Predictions of a model fitted to DFT for materials that may not exist (not calculations)

Crystal & Method & Remark & Interface separation energy [J/m²] \\
\hline
SnS (100) grown on TiO2 (100) [P4_2/mnm] & ML-r²SCAN+rVV10 & this method failed a lab check & 0.3 \\
Ti5Si4 (001) grown on Na2HgO2 (001) & ML-r²SCAN+rVV10 & this method failed a lab check & 3.5 \\
Fm-3m BaF2(111) on F-43m BAs(110) & ML-r²SCAN+rVV10 & this method failed a lab check & 0.5 \\
PdGa (100) grown on P (010) & ML-r²SCAN+rVV10 & this method failed a lab check & 0.9 \\
I4/mmm TiGa3(101) on Pmn21 Cu3PSe4(010) & ML-r²SCAN+rVV10 & this method failed a lab check & 1.7 \\
Ti5Al2C3 (0001) grown on LiF (100) & ML-r²SCAN+rVV10 & this method failed a lab check & 0.5 \\
Ti2InN (0001) grown on IrSi (101) & ML-r²SCAN+rVV10 & this method failed a lab check & 5.0 \\
Cu2HgSiSe4 (110) grown on Al5C3N (0001) & ML-r²SCAN+rVV10 & this method failed a lab check & 0.4 \\
FeAl3Si2 (001) grown on Te2SO7 (010) & ML-r²SCAN+rVV10 & this method failed a lab check & 1.2 \\
MgO2H2 (0001) grown on Rb2PtS2 (011) & ML-r²SCAN+rVV10 & this method failed a lab check & 0.5 \\
Pbam Ca2SnO4(010) on Pbam PbZrO3(100), fit 3 & ML-r²SCAN+rVV10 & this method failed a lab check & 1.2 \\
Pnma YCuS2(101) on Im-3 IrP3(110) & ML-r²SCAN+rVV10 & this method failed a lab check & 1.2 \\